At the ML-r²SCAN level, Cd₆Zn(OH)O₆Cl [Pmn2₁] shows an electronic part of the relative permittivity at the r²SCAN level of 4.65.

According to ML-HSE06, RbZn₄P₃ [P4/mmm] has an optical permittivity ε_opt of 8.1.

According to ML-HSE06, C₁₀H₁₂F₆FeN₄O₆S₂ [P-1] has an optical permittivity ε_opt of 2.50.

According to ML-HSE06, Rb₃NaOs₂O₈ [P-3m1] has an optical permittivity ε_opt of 2.85.

At the ML-r²SCAN level, YGaO₃ [R-3] shows an electronic part of the relative permittivity at the r²SCAN level of 4.00.

At the ML-HSE06 level, Sr₄In₄PbO₁₂ [C2/m] shows an optical permittivity ε_opt of 3.84.

According to ML-r²SCAN, Sc2GeWO8 [I-4] has an optical permittivity ε_opt of 4.84.

According to ML-HSE06, AgHg₂GaS₄ [I-42m] has an optical permittivity ε_opt of 6.87.

According to ML-HSE06, CSnMnWO6 [F-43m] has an optical permittivity ε_opt of 4.55.

At the ML-r²SCAN level, CsNaTe₅ [Cm] shows an electronic part of the relative permittivity at the r²SCAN level of 12.6.

At the ML-r²SCAN level, MgCN2 [R-3m] shows an electronic part of the relative permittivity at the r²SCAN level of 3.20.

According to ML-HSE06, on the structure from r²SCAN+U, CaBeO₂ [I-42d] has an optical permittivity ε_opt of 3.16.